* MgNb10Cu7 (C2/m), (001)-oriented surface: ML-RPBE E_ads(H) from RPBE -0.2 eV